Machine-learning estimates, not calculations

| formula | space group | system | method | result |
|---|---|---|---|---|
| 3C-SiC | F-43m | O substituting for C and Cu occupying one Si site side by side | ML-estimated HSE06 | energy released by the reaction Cu_Si(-1) + O_C(+2) → Cu_Si–O_C(+1) 2.44 eV |
| monoclinic HfO2 | - | nearest-neighbour configuration of the Be-on-Hf substitution and Ti substituting for Hf | ML-predicted HSE06 | defect-pair binding energy for Be_Hf(-2) + Ti_Hf(0) → Be_Hf–Ti_Hf(-2) 0.32 eV |
| wurtzite ZnO | - | Cu_Zn-P_O complex | ML-predicted HSE06 | pair binding energy at total charge 0 0.89 eV |
| α-Al2O3 | R-3c | S on O's site next to Si on Al's site | ML-estimated HSE06 | neutral-state association energy 0.8 eV |